Estimated by a model fitted to DFT

1. zinc-blende InP, nearest-neighbor pair of Re substituting for In and Nb in place of one In atom: ML-estimated HSE06 association energy for Nb_In(+1) + Re_In(+1) → Nb_In–Re_In(+2) 0.07 eV
2. 4H-SiC, nearest-neighbour pair of interstitial O and a single Sn atom replacing Si: estimated HSE06 binding energy, neutral complex from neutral partners -0.11 eV
3. rutile GeO2 (P42/mnm), calcium atom occupying a germanium site paired with a fluorine interstitial: ML-estimated HSE06 charge-conserving binding energy for Ca_Ge(-1) + F_i(-1) → Ca_Ge–F_i(-2) 0.92 eV
4. wurtzite AlN, complex of substitutional Fe on the Al sublattice and a Te_N substitution: estimated HSE06 binding energy of the pair in charge state +2 1.15 eV
5. wurtzite GaN, nearest-neighbour configuration of substitutional P on the N site and the Hf-on-Ga substitution: ML-predicted HSE06 binding energy (positive if they attract) (Fermi level at mid-gap) -0.22 eV
6. fluorite CaF2, Ti_Ca-V_Ca pair: ML-estimated HSE06 binding energy, neutral complex from neutral partners 9.01 eV
7. monoclinic HfO2, complex of Nb at a Hf site and Ta replacing a Hf atom: estimated HSE06 binding energy of the 0 complex 0.33 eV
8. bixbyite In2O3, Zn replacing an In atom beside C on the In site: ML-predicted HSE06 charge-conserving binding energy for C_In(+1) + Zn_In(+1) → C_In–Zn_In(+2) 0.88 eV